Estimates, from a fitted model

# ML-estimated high-frequency dielectric constant; ML-estimated melting point [K]
AlSbBr6 | 3.78 430
Ca0.85Mg0.15F2 | 2.05 1400
AgGa(SeO4)2 | 3.20 840
Mo6I7 | 8.2 920
Tm2Fe4CuO10 | 5.00 1700
Cu3Ir4S18Sm6 | 9.8 1600
Mg0.38Nb1.62Pb1.83O6.39 | 5.7 1400
Ba5SnTe6 | 7.1 1600